Estimated by a model fitted to DFT

We ran ML-predicted HSE06 on Ni on Mo's site next to Re on Mo's site in 2H-MoS2 (space group P63/mmc) (remark: shallow levels aren't counted) and found that its thermodynamic 0/-1 level above the valence band is 0.72 eV.
When migration of interstitial P in SiC (space group F-43m) (3C, charge +2) is calculated with surrogate r2SCAN, the kinetic barrier to long-range diffusion is 2.13 eV.
When the nearest-neighbour configuration of Na at an interstitial site and the La_Zn substitutional defect in wurtzite ZnO is calculated with ML-HSE06, the neutral-state association energy is -0.39 eV.
We ran ML-estimated HSE06 on I on O's site next to interstitial F in rutile TiO2 (space group P42/mnm) and found that its neutral-state association energy is 3 eV.
When interstitial Al, q = -1 in HfO2 (polar orthorhombic) is calculated with ML-HSE06, the migration barrier is 1.56 eV.
We ran estimated HSE06 on a La_Al substitution next to a vacant N site in wurtzite AlN (space group P63mc) (remark: shallow levels aren't counted) and found that its (-1/-2) level measured from the valence band maximum is 5.26 eV.
When titanium replacing a lanthanum atom paired with an extra, interstitial oxygen atom in hexagonal La2O3 is calculated with ML-HSE06 (remark: shallow levels aren't counted), the transition level below conduction band (-1/-2) is 1.06 eV.
When Mo on the Ge site paired with a Ge vacancy [+1] in Ge (diamond-cubic) is calculated with estimated r2SCAN, the long-range migration barrier is 1.42 eV.
We ran ML-estimated HSE06 on Mn on Zr's site next to interstitial Cr in HfZrO4 (space group Pc) (an ordered alloy) and found that its fixed-charge binding energy (q = 0) is 1.85 eV.
We ran ML-HSE06 on the first-neighbour pair formed by Si substituting for Sn and Se occupying one O site in rutile SnO2 and found that its neutral complex dissociation energy is 0.48 eV.
We ran estimated HSE06 on the As_Cu-Be_Cu complex in cuprite Cu2O (remark: shallow levels aren't counted) and found that its position of the +1/0 level above the VBM is 1.62 eV.
We ran ML-estimated HSE06 on Be on Al's site next to Zr on Al's site in corundum (Al2O3) (remark: shallow levels aren't counted) and found that its thermodynamic charge transition level (0/-1) from the valence band is 6.58 eV.
When F on the O site paired with Mo in place of one Ga atom in β-Ga2O3 is calculated with estimated HSE06, the energy released by the reaction F_O(+1) + Mo_Ga(+3) → F_O–Mo_Ga(+4) is -1.34 eV.
When a nearest-neighbor pair of an extra, interstitial sodium atom and a lithium interstitial in low quartz (SiO2) is calculated with ML-predicted HSE06, the charge-conserving binding energy for Li_i(-1) + Na_i(+1) → Li_i–Na_i(0) is 2.18 eV.
We ran estimated HSE06 on one Pd atom in place of a host Ge atom adjacent to the K_Ge substitutional defect in zinc-blende SiGe (space group F-43m) (an ordered alloy) (remark: shallow levels aren't counted) and found that its transition level above valence band (-1/-2) is 0.77 eV.
When the +2 state of diffusing S interstitials in WSe2 (bulk 2H) is calculated with ML-estimated HSE06, the long-range migration barrier is 1.22 eV.